La3AsO6 in Cmc21, interstitial O by ML-r²SCAN with HSE06 band edges (remark: further charges may be stable) -> trap level E_t − E_v (+1/0) 0.65 eV
Mg16Hf7NbO32 in C2/m by ML-r2SCAN -> static dielectric constant ε_0 13.0
Gd2MgMoO6 in P21/c, (10-1) surface, from the bulk band edges by ML-r2SCAN -> ionization potential (IP) 4.36 eV
(112̄0) Sc₄NiIr₂Rh₄O₂ surface in P3m1, no. 156 by ML-r2SCAN -> E_vac − E_F 3.87 eV
solid solution of thallium in gold at a temperature of 600 K by ML-r2SCAN -> grain boundary segregation free energy -0.38 eV
(213) RaCe₂MnS₅ surface in I4/mcm, no. 140, from the bulk band edges by ML-HSE06 -> ionization potential (IP) 5.04 eV
Tl6FeCl8 in Fm-3m by ML-r2SCAN -> high-frequency dielectric constant ε_∞ (r2SCAN) 4.00
Ag₂HgGeTe₂S₂ in C2, no. 5, nitrogen substitutional on sulfur by ML-r²SCAN+rVV10 with HSE06 band edges (remark: further charges may be stable) -> trap level E_t − E_v (0/−1) 0.11 eV
ZrY2 in Fd-3m, (210) surface by ML-r2SCAN -> specific surface energy 1.25 J/m²
HgZn₄Te₄S in Imm2, no. 44, sodium substitutional on mercury by ML-HSE06 (remark: further charges may be stable) -> trap level E_t − E_v (0/−1) 0.00 eV
As(0001)/1L PtTe₂ contact by ML-r²SCAN+rVV10 -> unrelaxed work of separation W_sep 0.30 J/m²
Ag₂MnS₃ in Fdd2, no. 43 by ML-HSE06 -> predicted bandgap energy 0.00 eV
amorphous Si67Ti24Sr9 oxide by ML-r²SCAN+rVV10 (remark: a learned potential made the glass) -> formation energy -3.09 eV/atom
Na₂MnMo₂F₁₄ in P3̄, no. 147 by ML-r²SCAN+U and HSE06 -> static dielectric constant ε_0 5.56
AgGaTeS in I2₁2₁2₁, no. 24 by ML-r²SCAN+rVV10 (remark: without LO-TO splitting) -> highest-frequency Γ mode without LO–TO splitting 325 1/cm
(210) LaTi₂NbSe₃ surface in Pm3̄m, no. 221 by ML-rev-vdW-DF2 -> specific surface energy 0.98 J/m²
Mg3Be7H20 in Cmmm by ML-HSE06 -> predicted bandgap energy 5.37 eV
NaTa0.5Nb0.5O3/Ca0.5Pb0.5SnO3 on BaSn0.5Ti0.5O3(001) by an ML model of a dielectric-dependent hybrid + SOC (remark: this method failed a lab check) -> conduction-band edge of Ca₀.₅Pb₀.₅SnO₃ above that of NaTa₀.₅Nb₀.₅O₃ 0.41 eV
Ba2SrTeO6 in I4/m by ML-r²SCAN+rVV10 -> CBM effective mass 0.48 m_e
(011) NiMg surface in Imma, no. 74 by ML-r2SCAN -> E_vac − E_F 3.60 eV
non-crystalline aluminum hafnium silicon oxynitride (Hf/(Al+Hf+Si) = 0.3, Si/(Al+Hf+Si) = 0.19, N/(N+O) = 0.16) by ML-r²SCAN+rVV10 (remark: a learned potential made the glass) -> elastic modulus 147 GPa
KCa(CO3)F in P-6m2 by ML-r2SCAN (remark: without LO-TO splitting) -> highest-frequency Γ mode without LO–TO splitting 1465 1/cm
MnCr2Ge2 in Pmma by ML-r2SCAN -> G-modulus 63 GPa
ScIn₃/Si(001) Schottky contact, with B segregation by ML-r2SCAN -> interface energy per unit area 0.80 J/m²